{"compound": "Al0.125Ga0.875As/In0.375Al0.625P on GaAs(001)", "method": "ML-HSE06+SOC", "remark": "this method failed a lab check", "ΔE_c (second layer relative to the first layer) [eV]": -0.04}
{"compound": "Ta₈₉Fe₁₁ metallic glass", "method": "ML-DFT (r2SCAN)", "remark": "a learned potential made the glass", "gravimetric density [g/cm³]": 15.66}
{"compound": "a-Ge₅Sb₁₂Te₈₃", "method": "an ML model of a learned potential", "specific mass [g/cm³]": 5.89}
{"compound": "LiPtF₃", "space_group": "Pnma, no. 62", "method": "ML-hybrid DFT (HSE06)", "predicted energy gap [eV]": 3.10}
{"compound": "FeBIrO6", "space_group": "P-31c", "method": "ML-r2SCAN+U", "K_0 [GPa]": 189}
{"compound": "CdS₁₋ₓSeₓ (x = 0.1875)–Ge heterointerface, pseudomorphic on Ge(110)", "method": "ML-HSE06+SOC", "remark": "this method failed a lab check", "ΔE_c (second layer relative to the first layer) [eV]": 0.46}
{"compound": "Y4Ga8NiPtAu6", "space_group": "C2/m", "method": "ML-DFT (r2SCAN)", "ΔE_f [eV per atom]": -0.71}
{"compound": "CsK₃RbCaTl₃Br₁₂", "space_group": "Pmma, no. 51", "method": "ML-r2SCAN+rVV10", "m_e* [mₑ]": 0.89}
{"compound": "Ga₃AsN₂", "space_group": "Cm, no. 8", "method": "ML-r2SCANh", "total (electronic + ionic) dielectric constant": 11.3}
{"compound": "ZrSb₁₂O₂₀", "space_group": "I23, no. 197", "method": "ML-hybrid DFT (HSE06)", "predicted energy gap [eV]": 3.31}
{"compound": "amorphous As57Zr43 oxynitride with 32% N", "method": "ML-r2SCAN+rVV10", "remark": "a learned potential made the glass", "formation energy [eV per atom]": -2.05}
{"compound": "V₅In₂BiTe₅", "space_group": "C2/c, no. 15", "method": "ML-DFT (LDA)", "predicted energy gap [eV]": 0.00}